| Formula | Space group | System | Theory | Remark | Result |
|---|---|---|---|---|---|
| amorphous Ag60Ga23Zn17 oxide | - | - | ML-r2SCAN+rVV10 | a learned potential made the glass | formation energy -1.15 eV/atom |
| Sc0.9Ta0.1O1.37N0.15/Si insulator-semiconductor interface | - | - | ML-r2SCAN with hybrid band edges | a learned potential made the glass; this method failed a lab check | electron tunneling barrier 1.33 eV |
| Cu8Se2S | P-31m | - | ML-r²SCAN | - | formation energy from the elements -0.05 eV/atom |
| cubic ThN (111) on a rhombohedral MgCO3 (10-14) substrate | - | - | ML-r2SCAN+rVV10 | this method failed a lab check | work of separation 1.15 J m-2 |
| CaSO3 | Pca21 | - | ML-r2SCAN+rVV10 | - | hole effective mass 3.8 m₀ |
| trigonal Mg3Nb6O11 (01-12)/tetragonal BaTiO3 (100) heterojunction | - | - | ML-r2SCAN+rVV10 with HSE06 band edges | - | barrier height for holes going from Mg3Nb6O11 to BaTiO3 2.80 eV |
| InxGa1−xAs (x = 0.25)/GaAs1−xPx (x = 0.375), strained to In0.25Ga0.75As (001) | - | - | ML-HSE06 with spin–orbit coupling | this method failed a lab check | barrier height for electrons going from In0.25Ga0.75As to GaAs0.625P0.375 0.40 eV |
| hexagonal NbB2 (11-20) on Ag2SrSnS4 (010) [I222] | - | - | ML-r2SCAN+rVV10 with HSE06 band edges | this method failed a lab check | n-type Schottky barrier 0.97 eV |
| monolayer ZrSe2 on Cu(110) | - | - | ML-r2SCAN+rVV10 with HSE06 band edges | this method failed a lab check | n-type Schottky barrier 0.24 eV |
| Ag2Se2O7 | P-1 | neutral vacant O site, O-rich regime | ML-r²SCAN | - | E_form 0.53 eV |
| Mg2Ac5O9Cl·H2O | Cc | - | ML-r²SCAN | - | effective mass of electrons 0.56 m₀ |
| In3AsP2(100) surface | Imm2 | - | ML-r²SCAN | - | valence band maximum below the vacuum level 5.32 eV |
| melt-quenched amorphous In2O3-WO3-SiO2 (molar ratio 42.9:51.4:5.7) | - | - | ML-r2SCAN+rVV10 | a learned potential made the glass | Young's modulus 72 GPa |
| BaZn2Sn2Sb2 | R-3m | (12-32) surface | ML-r²SCAN | - | γ_surf 0.45 J m-2 |
| amorphous Sr2In2O5 on GaN | - | - | ML-r2SCAN with hybrid band edges | a learned potential made the glass; this method failed a lab check | electron tunneling barrier -0.38 eV |
| amorphous Ga73C27 at 2.280 g/cm³ | - | - | ML-r2SCAN+rVV10 | a learned potential made the glass | formation energy 0.26 eV/atom |
| Cs2PdSe12O4 | Amm2 | - | ML-r2SCAN+rVV10 | - | effective mass of electrons 1.64 m₀ |
| Cs2MnI4 | P21/m | - | ML-r2SCAN+U+rVV10 and HSE06 | - | high-frequency dielectric constant 3.14 |
| perovskite GdGaO3 (001) on a rhombohedral CaCN2 (01-12) substrate | - | - | ML-r2SCAN+rVV10 | this method failed a lab check | work of separation 1.29 J m-2 |
| melt-quenched amorphous Si72S22Te6 | - | - | ML-r²SCAN | a learned potential made the glass | static dielectric constant 11.4 |
| melt-quenched amorphous H59Al41 (ρ = 1.818 g/cm³) | - | - | ML-r2SCAN+rVV10 | a learned potential made the glass | Young's modulus 68 GPa |
| SrLiScBi2S6 | R-3m | - | ML-r²SCAN | - | hole effective mass 0.79 m₀ |
| Na3TlCl6 | C2 | - | ML-r2SCAN+rVV10 | - | effective mass of electrons 1.11 m₀ |
| In0.125Ga0.875N/In0.1875Al0.8125N on AlN(0001) | - | - | ML-HSE06 with spin–orbit coupling | this method failed a lab check | barrier height for holes going from In0.125Ga0.875N to In0.1875Al0.8125N 0.51 eV |